Task: estimate the ML-r2SCAN+rVV10 result for amorphous Ge27As20Se53 (remark: a learned potential made the glass).
Answer: formation energy -0.11 eV/atom

Task: estimate the ML-r²SCAN result for the (010) surface of NiSiBiS in Pmn21.
Answer: surface energy 0.21 J/m²

Task: estimate the ML-r2SCAN+rVV10 result for 2L-MgBr2 (remark: this method failed a lab check).
Answer: work of separation 0.175 J/m²

Q: What does ML-r2SCAN+rVV10 with HSE06 band edges give for Fm-3m AgCl(100) on R-3m Sr2NBr(0001)?
A: The valence offset (film less substrate) is -0.53 eV.

Q: What does ML-r²SCAN give for a neutral N vacancy in Y2Zr2N3 in C2/m (N-rich)?
A: The defect formation energy is 4.45 eV.

Q: What does ML-r2SCAN with HSE06 band edges give for a Ti-on-Ga substitution in GaAlO3 in #33 (remark: further charges may be stable)?
A: The transition level above valence band (0/-1) is 5.46 eV.

Q: What does ML-r2SCAN+rVV10 with HSE06 band edges give for a S vacancy in palladium disulfide (PdS2) in #164 (at the chemical potential limit most favorable to the defect) (remark: further charges may be stable)?
A: The formation energy with Fermi level in mid gap is 1.34 eV.

Task: estimate the ML-r2SCAN+rVV10 result for 2L-GaRuTe4 (remark: this method failed a lab check).
Answer: work of separation 0.476 J/m²

Task: estimate the ML-r2SCAN+U result for Lu10CuAuO16 in #65.
Answer: energy of formation -3.44 eV per atom

Q: What does ML-r²SCAN give for Yb3Si5 on AlAs(110)?
A: The interface energy is 0.22 J/m².

Task: estimate the ML model of a dielectric-dependent hybrid + spin-orbit coupling result for the β-In0.5Ga1.5O3/β-Al1.5Ga0.5O3 heterojunction (substrate: β-Al0.5Ga1.5O3(001)) (remark: this method failed a lab check).
Answer: electron barrier from the first layer into the second 1.69 eV

Task: estimate the ML-r²SCAN result for the Nb9C7(1-20) surface in #2.
Answer: surface energy 2.04 J/m²

Task: estimate the ML-GW (G₀W₀@r2SCAN) result for Na2ZnSnTe4 in #82.
Answer: estimated band gap 2.27 eV

Task: estimate the ML-HSE06 result for K2TlPaF8 in #119.
Answer: estimated band gap 4.83 eV

Task: estimate the ML-r²SCAN result for Hf6WSb2 in #189.
Answer: plasma frequency 2.27 eV

Task: estimate the ML-r²SCAN result for RbCeO(AsO4) in C2/c.
Answer: hole mass 3.16 m_e